W2C(101)–Pt(111) interface
functional: ML-r2SCAN+rVV10
remark: this method failed a lab check
reversible work per unit area to separate the interface into two free surfaces: 4.42 J m⁻²

β-gallia-type Al2O3(100)–Ga(010) interface
functional: ML-r2SCAN+rVV10
remark: this method failed a lab check
reversible work per unit area to separate the interface into two free surfaces: 0.29 J m⁻²

Ga(010) on ZrC(110) (rock salt structure)
functional: ML-r2SCAN+rVV10
remark: this method failed a lab check
reversible work per unit area to separate the interface into two free surfaces: 3.22 J m⁻²

Pb(001) on Sr-ended SrSnO3(010) (orthorhombic perovskite structure)
functional: ML-r2SCAN+rVV10
remark: this method failed a lab check
reversible work per unit area to separate the interface into two free surfaces: 0.47 J m⁻²

Al-terminated LiAlO2(101)–Rh(111) interface
functional: ML-r2SCAN+rVV10
remark: this method failed a lab check
reversible work per unit area to separate the interface into two free surfaces: 1.68 J m⁻²

GaN(10−10)–Ag(001) interface
functional: ML-r2SCAN+rVV10
remark: this method failed a lab check
reversible work per unit area to separate the interface into two free surfaces: 1.39 J m⁻²

CaO(110)–Li(110) interface
functional: ML-r2SCAN+rVV10
remark: this method failed a lab check
reversible work per unit area to separate the interface into two free surfaces: 1.48 J m⁻²

CaF2(111)–Cu3Au(111) interface
functional: ML-r2SCAN+rVV10
remark: this method failed a lab check
reversible work per unit area to separate the interface into two free surfaces: 0.43 J m⁻²

Ba(110) on Ti-ended Ti3AlC2(0001) (312 MAX structure)
functional: ML-r2SCAN+rVV10
remark: this method failed a lab check
reversible work per unit area to separate the interface into two free surfaces: 1.82 J m⁻²

Li2O(110)–Ru(0001) interface
functional: ML-r2SCAN+rVV10
remark: this method failed a lab check
reversible work per unit area to separate the interface into two free surfaces: 1.26 J m⁻²

HfGeO4(112)–Cd(0001) interface
functional: ML-r2SCAN+rVV10
remark: this method failed a lab check
reversible work per unit area to separate the interface into two free surfaces: 1.16 J m⁻²

Ga-terminated Ti2GaC(0001)–Ir(001) interface
functional: ML-r2SCAN+rVV10
remark: this method failed a lab check
reversible work per unit area to separate the interface into two free surfaces: 5.07 J m⁻²

W5Si3(101)–Cd(0001) interface
functional: ML-r2SCAN+rVV10
remark: this method failed a lab check
reversible work per unit area to separate the interface into two free surfaces: 1.97 J m⁻²

SrO(001)–Cr(110) interface
functional: ML-r2SCAN+rVV10
remark: this method failed a lab check
reversible work per unit area to separate the interface into two free surfaces: 1.08 J m⁻²

Cd(0001) on CoSi(001) (FeSi structure)
functional: ML-r2SCAN+rVV10
remark: this method failed a lab check
reversible work per unit area to separate the interface into two free surfaces: 1.69 J m⁻²

Ta2C(01−11)–Zr(0001) interface
functional: ML-r2SCAN+rVV10
remark: this method failed a lab check
reversible work per unit area to separate the interface into two free surfaces: 4.10 J m⁻²